Estimates, from a fitted model

ML-estimated elastic constant C44 [GPa]:
Pt0.9Ni0.1 | 96
F₂ | 1.66
PdMn₂ | 88
Ce₂In₂O₇ [Fd3̄m, no. 227] | 67
Fe₀.₉₂Mn₀.₀₈ | 117
Hf₀.₆₈Ta₀.₃₂ | 24.5
YFe₂O₂C | 50
Ba₂CaCu₂(BiO₄)₂ | 39.1
Hf₀.₉₇Ti₀.₀₃Ga₃ | 77
NiHBr3 | 5.3
Li₃Sm₃BrF₁₇ | 26.5
HoLa₂IO₄ | 20.2
NiCaLa [P6̄2m, no. 189] | 16.2
Sr₅Sb₃F | 24.9
Sn₀.₉₇Eu₀.₀₃S | 31.8